Learned estimates of DFT results for known or invented materials

SrPbHfO₄ in P2₁2₁2₁ was studied in ML-DFT-r2SCAN, where its effective mass (holes) equals 1.4 mₑ.

Na₂BeH₄ in Pnma was studied in ML-DFT-r2SCAN, where its effective mass (holes) equals 2.3 mₑ.